AlLuN$_{2}$ in R$\bar{3}$m, temperature: 300 by ML-r2SCAN+rVV10 → lattice contribution to the thermal conductivity at 300 K (directional average, single isotope per element, r2SCAN + BTE) 16.8 W m-1 K-1
HfNbV6Ni3BiO24 in Pna21, temperature: 300 by ML-r²SCAN → lattice contribution to the thermal conductivity at 300 K (directional average, single isotope per element, r2SCAN + BTE) 1.51 W m-1 K-1
Sc$_{2}$Zr$_{2}$Si$_{2}$O$_{11}$ in C2, at 300 K by ML-r²SCAN → isotopically pure lattice thermal conductivity 4.6 W m-1 K-1
YF$_{3}$ (yttrium(III) fluoride) in Pnma, at 300 K by ML-r²SCAN → isotopically pure lattice thermal conductivity 4.7 W m-1 K-1
Sn$_{4}$AlGaK$_{2}$ in Cc, temperature: 300 by ML-r²SCAN → lattice contribution to the thermal conductivity at 300 K (directional average, single isotope per element, r2SCAN + BTE) 1.03 W m-1 K-1
KAs in I4/mcm, at 300 K by ML-r2SCAN+rVV10 → isotopically pure lattice thermal conductivity 1.06 W m-1 K-1
AlCdBO$_{4}$ in P1, at 300 K by ML-r²SCAN → isotopically pure lattice thermal conductivity 7.0 W m-1 K-1
HfGeO4 in Cmc21 by ML-r2SCAN+D4 → lattice contribution to the thermal conductivity at 300 K (directional average, single isotope per element, r2SCAN + BTE) 11.4 W m-1 K-1
Zn$_{9}$Ca$_{2}$Te$_{6}$Se$_{4}$S in R$\bar{3}$ by ML-r2SCAN+rVV10 → lattice contribution to the thermal conductivity at 300 K (directional average, single isotope per element, r2SCAN + BTE) 1.63 W m-1 K-1
Ba3MgGeN4 in Pnna, at 300 K by ML-r²SCAN → isotopically pure lattice thermal conductivity 2.40 W m-1 K-1
Ag$_{2}$TeSe$_{3}$ in Cc, at 300 K by ML-r2SCAN+rVV10 → isotopically pure lattice thermal conductivity 0.320 W m-1 K-1
OsNaRbO$_{4}$ in I$\bar{4}$, at 300 K by ML-r²SCAN → isotopically pure lattice thermal conductivity 0.78 W m-1 K-1